Estimated by a model fitted to DFT

Within estimated r²SCAN+rVV10, the Na(100)/OsP2(101) interface (remark: this method failed a lab check: work of separation) is found to have a work of separation of 1.39 J/m^2.

a Ce(001) coating on rock salt-structured ZrN(110) was studied in estimated r²SCAN+rVV10 (remark: this method has passed no lab check, and failed one on pairs that react), where its work of separation equals 2.86 J/m^2.

Within estimated r²SCAN+rVV10, the Co2MnSi(110)/InSb(110) interface (remark: this method failed a lab check: work of separation) is found to have a work of separation of 1.79 J/m^2.

Within estimated r²SCAN+rVV10, Pm-3m YbIn(111) on P42/mnm RuO2(110) is found to have a work of separation of 3.09 J/m^2.

the Y5Ge3(10-10)/SrZnO2(001) interface was studied in estimated r²SCAN+rVV10 (remark: this method failed a lab check: work of separation), where its work of separation equals 2 J/m^2.

the PtGe(011)/PtAl(111) interface was studied in estimated r²SCAN+rVV10, where its work of separation equals 2.87 J/m^2.

Within estimated r²SCAN+rVV10, the HgIn(01-12)/YH2(111) interface is found to have a work of separation of 1.28 J/m^2.

Within estimated r²SCAN+rVV10, C2/m PaOBr3(10-1) on Fm-3m TbN(100) is found to have a work of separation of 0.37 J/m^2.

the ScPt3(111)/Mg2PN3(100) interface was studied in estimated r²SCAN+rVV10 (remark: this method failed a lab check: work of separation), where its work of separation equals 1.61 J/m^2.

Within estimated r²SCAN+rVV10, Fd-3m HfW2(100) on Pm-3n Mo3Si(100) is found to have a work of separation of 5.49 J/m^2.

the hexagonal GaN(11-20)/BaAu2P4(001) interface was studied in estimated r²SCAN+rVV10, where its work of separation equals 1.4 J/m^2.

Within estimated r²SCAN+rVV10, the BaSiO3(001)/La2Pd2O5(100) interface is found to have a work of separation of 0.93 J/m^2.

Pnma SrNbO3(100) on Fm-3m ScSe(100) was studied in estimated r²SCAN+rVV10, where its work of separation equals 1.01 J/m^2.

Pt3Sn(111) on CaCO3(10−14) (calcite structure) was studied in estimated r²SCAN+rVV10 (remark: this method failed a lab check: a work of adhesion's change between two substrates), where its work of separation equals 0.66 J/m^2.

the ScSb(100)/NdB6(111) interface was studied in estimated r²SCAN+rVV10, where its work of separation equals 1 J/m^2.

the RuO2(100)/cubic CdSe(110) interface was studied in estimated r²SCAN+rVV10 (remark: this method failed a lab check: work of separation), where its work of separation equals 0.81 J/m^2.